Crystal  Space group  Case  Theory  Remark  Result
Cl<sub>10</sub>K<sub>4</sub>ORu<sub>2</sub>  I4/mmm  (310) facet, from the bulk band edges  ML-HSE  -  ionization potential 6.57 eV
amorphous In–Te–Se (6 at.% In, 34 at.% Te and 60 at.% Se)  -  -  ML-r2SCAN+rVV10  a learned potential made the glass  E-modulus 17.3 GPa
InAs0.9375Sb0.0625/InAs0.125P0.875 on InP(001)  -  -  ML-HSE06 + spin-orbit coupling  this method failed a lab check  CBO (second layer relative to the first layer) 0.42 eV
amorphous Si-Zr-O-N (cation ratio Si:Zr = 76:24, N/(N+O) = 0.75)  -  -  ML-r2SCAN with HSE06's shift  a learned potential made the glass; this method failed a lab check  predicted Tauc gap energy E<sub>T</sub> 3.53 eV